According to an ML model of the study of adsorption in HSE06 (starting from r²SCAN's structures), the (13-3) surface of CdZn2Se3 (Cc) has a HSE06 adsorption energy of CO of -0.23 eV.

According to ML-DFT-r2SCAN, the (10-13) surface of CoAs (P63/mmc) has a DFT-r2SCAN adsorption energy of atomic hydrogen of -0.22 eV.

At the ML-RPBE level, the Cr4 Ge3 W1(001) surface (I4/mcm, No. 140) shows an E_ads(N) from RPBE of -0.74 eV.

At the ML-RPBE level, the (110) surface of Ta4NiH5 (Pbcm) shows an E_ads(N) from RPBE of -1.87 eV.

At the ML model of the study of adsorption in HSE06+D4 (starting from r²SCAN's structures) level, the Al1 Li2 Y2(001) surface (Immm, No. 71) shows an adsorption energy of chlorine from HSE06 with the D4 dispersion correction of -3.27 eV.

According to an ML model of the study of adsorption in HSE06 (starting from r²SCAN's structures), the Al1 Sc7 Te12(213̄1) surface (R3̄, No. 148) has a HSE06-calculated hydrogen adsorption energy ΔE_H of 0.00 eV.

According to an ML model of the study of adsorption in HSE06+D4 (starting from r²SCAN's structures), the O6 Ru2 W1(111) surface (C2/m, No. 12) has an adsorption energy of fluorine from HSE06 with the D4 dispersion correction of -0.66 eV.

At the ML-DFT-r2SCAN level, the Pd5 Si3 Th1(103) surface (P4/nmm, No. 129) shows an energy of adsorption of H₂O (r²SCAN meta-GGA) of -0.89 eV.

At the ML-DFT-r2SCAN level, the (100) surface of Cu2AuZn3 (Immm) shows an energy of adsorption of OH (r²SCAN meta-GGA) of -0.43 eV.

At the ML-RPBE level, the Co3 Fe1 La4 Sb8(101) surface (P4/nmm, No. 129) shows an E_ads(C) from RPBE of 2.98 eV.

At the ML model of the study of adsorption in HSE06 (starting from r²SCAN's structures) level, the B4 Cr2 V1 W3(011) surface (Amm2, No. 38) shows a HSE06-calculated oxygen adsorption energy ΔE_O of -1.82 eV.

According to ML-DFT-r2SCAN, the Au1 Sc1 Si1(103) surface (I4mm, No. 107) has a DFT-r2SCAN adsorption energy of atomic chlorine of -2.08 eV.

At the ML-RPBE level, the As1 Pd2(110) surface (Pnnm, No. 58) shows an E_ads(H) from RPBE of -0.01 eV.

At the ML-RPBE level, the (101) surface of Nb2O3 (Pnma) shows an E_ads(O) from RPBE of -1.83 eV.

At the ML-RPBE level, the Co14 Ge1 Mn1(001) surface (Cmmm, No. 65) shows an E_ads(H) from RPBE of -0.43 eV.

At the ML model of the study of adsorption in HSE06+D4 (starting from r²SCAN+rVV10's structures) level, the Au6 Bi1 Ga5(010) surface (Cmmm, No. 65) shows an adsorption energy of sulfur from HSE06 with the D4 dispersion correction of -0.31 eV.

According to an ML model of the study of adsorption in HSE06+D4 (starting from r²SCAN's structures), the Pt1 Y2 Zn3(120) surface (Pmm2, No. 25) has an adsorption energy of chlorine from HSE06 with the D4 dispersion correction of -2.63 eV.

At the ML-DFT-r2SCAN level, the (011) surface of RuSn (Pnma) shows a DFT-r2SCAN adsorption energy of atomic sulfur of -1.50 eV.

According to ML-RPBE, the (10-12) surface of TiVSe2 (P-3m1) has an E_ads(N) from RPBE of -0.41 eV.

At the ML-DFT-r2SCAN level, the As1 Rh2 Sb1(100) surface (P2₁/m, No. 11) shows a DFT-r2SCAN adsorption energy of atomic chlorine of -0.66 eV.

At the ML model of the study of adsorption in HSE06+D4 (starting from r²SCAN's structures) level, the (001) surface of CrI2 (P42/mnm) shows an adsorption energy of nitrogen from HSE06 with the D4 dispersion correction of 1.98 eV.

At the ML-RPBE level, the B1 Mg1 N1 Ni1(112) surface (P4/nmm, No. 129) shows an E_ads(O) from RPBE of -0.57 eV.

At the ML-RPBE level, the Cu3 Fe1 V14(0001) surface (P3̄1m, No. 162) shows a ΔE_ads(COOH) at the RPBE level of -1.80 eV.

At the ML-DFT-r2SCAN level, the (001) surface of Hf2Pt9Cd (P4/mmm) shows an energy of adsorption of CO (r²SCAN meta-GGA) of -1.87 eV.

According to ML-RPBE, the zirconium nickel tin(011) surface (Pnma, No. 62) has an E_ads(N) from RPBE of -1.45 eV.

At the ML-DFT-r2SCAN level, the Cs2 Mo3 O10(110) surface (C2/c, No. 15) shows an energy of adsorption of CO (r²SCAN meta-GGA) of -0.27 eV.

At the ML model of the study of adsorption in HSE06 (starting from r²SCAN's structures) level, the Ce2 In3 Ti4(021) surface (Cmce, No. 64) shows a HSE06-calculated hydrogen adsorption energy ΔE_H of -1.12 eV.

At the ML-RPBE level, the Co2 Ge3 Zr3(001) surface (Cmcm, No. 63) shows an E_ads(H) from RPBE of -0.85 eV.

According to ML-RPBE, the In3 Sc4 Sn1(110) surface (Pmm2, No. 25) has a ΔE_ads(OH) at the RPBE level of -1.80 eV.

At the ML-RPBE level, the Ge1 Li1 Nb1 O5(102) surface (Pnma, No. 62) shows an E_ads(N) from RPBE of 2.24 eV.

According to an ML model of the study of adsorption in HSE06 (starting from r²SCAN's structures), the Ga1 Ge1 Nb1(010) surface (Cmcm, No. 63) has a HSE06-calculated oxygen adsorption energy ΔE_O of 0.40 eV.

At the ML-DFT-r2SCAN level, the (10-1) surface of Sr2InTaO6 (P21/c) shows a DFT-r2SCAN adsorption energy of atomic hydrogen of -0.53 eV.